Estimates for ideal, clean interfaces

crystal, functional, remark, interface separation energy [J m-2]
Pnnm NiSb2(010) on Pm-3m Fe4N(100), estimated r2SCAN+rVV10, -, 2.64
Ni₃C(01-12) grown on AlN(10-10), estimated r2SCAN+rVV10, this method failed a lab check: work of separation, 2.6
KErS₂(10-11) grown on ZnCl₂(110), estimated r2SCAN+rVV10, -, 0.68
P4/mmm CoPt(100) on P63/mcm Ti5Si3(0001), estimated r2SCAN+rVV10, -, 4.86
Ba₂CaWO₆(112) grown on NiFe₂O₄(100) [spinel (110)], estimated r2SCAN+rVV10, -, 2.75
PdCoO₂(01-12) grown on YPt₃(100), estimated r2SCAN+rVV10, -, 2.56
P-3m1 BaMg2Sb2(0001) on P-1 In4Sn3O12(001), estimated r2SCAN+rVV10, -, 2.21
Y₃Ge₅(001) grown on Cu₃Au(100), estimated r2SCAN+rVV10, -, 2.71